Values estimated by a neural network for possibly hypothetical materials (not calculations):

ML-r2SCAN predicts that Ca$_{2}$HfGe$_{3}$ in Cmcm, No. 63 has a bulk elastic modulus of 68 GPa.
ML-PBEsol predicts that CaGaSi in P6$_{3}$/mmc, No. 194 has a bulk elastic modulus of 60 GPa.